Estimated by a model fitted to DFT

Within surrogate r2SCAN+rVV10, a film of Ru(10-11) on LiPb(01-12) is found to have a work of separation W_sep of 2.8 J/m2.
a film of CaAgAs(10-10) on Ba2OTe(001) was studied in surrogate r2SCAN+rVV10, where its work of separation W_sep equals 0.7 J/m2.
Within surrogate r2SCAN+rVV10, Ag(001) on OsO2(110) (rutile structure) (remark: this method has passed no lab check, and failed one on pairs that react) is found to have a work of separation W_sep of 1.5 J/m2.
a film of YIr2(111) on cubic ZnS(110) was studied in surrogate r2SCAN+rVV10 (remark: this method failed a lab check: work of separation), where its work of separation W_sep equals 2 J/m2.
Within surrogate r2SCAN+rVV10, a film of Mg(0001) on Mg2Si(111) (remark: this method failed a lab check: work of separation) is found to have a work of separation W_sep of 0.8 J/m2.
Within surrogate r2SCAN+rVV10, Cmc21 MoP2(021) on P21/c Ba2Bi2O5(100) (remark: this method failed a lab check: work of separation) is found to have a work of separation W_sep of 1.3 J/m2.
Within surrogate r2SCAN+rVV10, a film of PaIr3(100) on UO3(110) (remark: this method failed a lab check: work of separation) is found to have a work of separation W_sep of 2.7 J/m2.
Hf(0001)/SrO(001) was studied in surrogate r2SCAN+rVV10 (remark: this method failed a lab check: a work of adhesion's change between two substrates), where its work of separation W_sep equals 1.3 J/m2.
Within surrogate r2SCAN+rVV10, Pm-3m VIr3(111) on Fm-3m LaH2(111) is found to have a work of separation W_sep of 2.9 J/m2.
a film of CaCd2Sb2(01-11) on CdZnTe2(001) [zincblende (100)] was studied in surrogate r2SCAN+rVV10, where its work of separation W_sep equals 0.3 J/m2.
Im-3m Nb(110) on I41/amd ScVO4(110) was studied in surrogate r2SCAN+rVV10 (remark: this method failed a lab check: work of separation), where its work of separation W_sep equals 2.3 J/m2.
Within surrogate r2SCAN+rVV10, a film of Ti2AlC(0001) on Ti2O3(0001) is found to have a work of separation W_sep of 3.4 J/m2.
Within surrogate r2SCAN+rVV10, a film of body-centered cubic W(111) on Nb3Au(111) is found to have a work of separation W_sep of 6.3 J/m2.
a film of hexagonal Co(0001) on Ga(111) was studied in surrogate r2SCAN+rVV10, where its work of separation W_sep equals 3.2 J/m2.
a film of LaOF(001) on hexagonal CdS(10-10) was studied in surrogate r2SCAN+rVV10, where its work of separation W_sep equals 0.7 J/m2.
a film of BaAg5(11-21) on NiB(110) was studied in surrogate r2SCAN+rVV10, where its work of separation W_sep equals 2.2 J/m2.
a film of PtGe(011) on PrH2(111) was studied in surrogate r2SCAN+rVV10, where its work of separation W_sep equals 1.9 J/m2.
Within surrogate r2SCAN+rVV10, a film of BeO(11-20) on CoF2(110) is found to have a work of separation W_sep of 0.9 J/m2.
Within surrogate r2SCAN+rVV10, a film of TiN(100) on ScGe2(010) is found to have a work of separation W_sep of 1.5 J/m2.
a film of tetragonal YSi2(001) on CaZrO3(010) was studied in surrogate r2SCAN+rVV10 (remark: this method failed a lab check: work of separation), where its work of separation W_sep equals 1.3 J/m2.
Within surrogate r2SCAN+rVV10, Pm-3m ScAl3(111) on R-3m Al4C3(0001) (remark: this method failed a lab check: work of separation) is found to have a work of separation W_sep of 1.2 J/m2.
Within surrogate r2SCAN+rVV10, a film of ThSe(100) on TiSi2(010) [Fddd] is found to have a work of separation W_sep of 1.8 J/m2.
Within surrogate r2SCAN+rVV10, Ni(001)/Nb2C(01−11) (remark: this method has passed no lab check, and failed one on pairs that react) is found to have a work of separation W_sep of 4.2 J/m2.
Within surrogate r2SCAN+rVV10, a film of HfMo2(110) on Cr3Si(110) is found to have a work of separation W_sep of 5.5 J/m2.
a film of Fe3O4(100) on MoN(10-10) was studied in surrogate r2SCAN+rVV10, where its work of separation W_sep equals 2.6 J/m2.
Within surrogate r2SCAN+rVV10, a film of Mo3Ge(111) on Nb4O5(201) is found to have a work of separation W_sep of 3 J/m2.
Im-3m Nb(110) on Cmcm SrSn(001) was studied in surrogate r2SCAN+rVV10, where its work of separation W_sep equals 1.8 J/m2.
a film of NiSi(111) on MoP2(021) was studied in surrogate r2SCAN+rVV10, where its work of separation W_sep equals 2.7 J/m2.
Within surrogate r2SCAN+rVV10, a film of WC(10-10) on ZnF2(110) (remark: this method failed a lab check: work of separation) is found to have a work of separation W_sep of 0.8 J/m2.
Pmmn Cu3Al(021) on P4/mmm TiAl(101) was studied in surrogate r2SCAN+rVV10, where its work of separation W_sep equals 3.4 J/m2.
Within surrogate r2SCAN+rVV10, a film of TiN(100) on NiMnSb(110) is found to have a work of separation W_sep of 1.7 J/m2.
Within surrogate r2SCAN+rVV10, a film of MoP(0001) on NdBO3(011) (remark: this method failed a lab check: work of separation) is found to have a work of separation W_sep of 1.6 J/m2.